cubic Cs3SmSb2 (#215) by ML-r2SCAN+rVV10 → ⟨ωph⟩ 70 cm^-1
tetragonal Cu2CdTiS4 (#111) by ML-DFT (r2SCAN) → ⟨ωph⟩ 207 cm^-1